Estimated by a model fitted to DFT

compound	method	remark	work of separation [J m⁻²]
P6₃/m Si₃N₄(10-10) on top of Fddd RuAl₂(111)	ML-predicted r2SCAN+rVV10	-	2.69
P-6m2 WC(10-10) on top of I4/m CsAgO(110)	ML-predicted r2SCAN+rVV10	this method failed a lab check: work of separation	0.71
P63/mmc MgMoN2(0001) on P42/mnm TiO2(110)	ML-predicted r2SCAN+rVV10	-	2.22
Pm-3m ZrRh3(111) on R-3m Sb(0001)	ML-predicted r2SCAN+rVV10	-	2.38
P63/mcm Sc5Si3(0001) on Fm-3m Li2S(111)	ML-predicted r2SCAN+rVV10	this method failed a lab check: work of separation	0.97
In(101) in contact with ZnWO₄(010)	ML-predicted r2SCAN+rVV10	this method failed a lab check: a work of adhesion's change between two substrates	0.48
P-62m Pd2Si(0001) on P-3m1 Sc2C(10-10)	ML-predicted r2SCAN+rVV10	-	2.95
Pm-3m ScRh3(110) on P63/mmc Ti(10-11)	ML-predicted r2SCAN+rVV10	-	5.72
I4/mcm Fe₂B(211) on top of Pm-3n V₃Ge(100)	ML-predicted r2SCAN+rVV10	-	4.11
I-4 ZnGa₂S₄(100) on top of Fm-3m Cs₂ZrCl₆(100)	ML-predicted r2SCAN+rVV10	-	0.17
Fm-3m ScSe(100) on top of Fm-3m TaN(100)	ML-predicted r2SCAN+rVV10	-	1.31
Rh(111) in contact with NbO(110)	ML-predicted r2SCAN+rVV10	this method has passed no lab check, and failed one on pairs that react	3.78
R3m NiS(11-20) on top of Im-3m W(111)	ML-predicted r2SCAN+rVV10	-	3.5
Ba(110) in contact with TaB(101)	ML-predicted r2SCAN+rVV10	this method has passed no lab check, and failed one on pairs that react	1.75
P6/mmm ScB2(10-11) on Pnma GdGaO3(100)	ML-predicted r2SCAN+rVV10	this method failed a lab check: work of separation	2.11
Fm-3m NiSi₂(111) on top of R-3m Bi(01-12)	ML-predicted r2SCAN+rVV10	-	1